Machine-learning estimates for materials that may not exist (not first-principles results):

Calculations on the Al$_{0.0625}$Ga$_{0.9375}$As$_{0.6875}$P$_{0.3125}$–HgZnSe (Hg fraction 0.3125) heterointerface grown on GaAs(110) with ML-HSE06 + spin-orbit coupling (remark: this method failed a lab check) yield a VBM of Al$_{0.0625}$Ga$_{0.9375}$As$_{0.6875}$P$_{0.3125}$ relative to Hg$_{0.3125}$Zn$_{0.6875}$Se of 0.34 eV.
With ML-HSE06 + spin-orbit coupling, we obtain for the GaAsSb (Sb fraction 0.6875)–In$_{0.8125}$Al$_{0.125}$Ga$_{0.0625}$As$_{0.75}$Sb$_{0.25}$ heterointerface grown on InP(001) (remark: this method failed a lab check) a VBM of GaAs$_{0.3125}$Sb$_{0.6875}$ relative to In$_{0.8125}$Al$_{0.125}$Ga$_{0.0625}$As$_{0.75}$Sb$_{0.25}$ of 0.21 eV.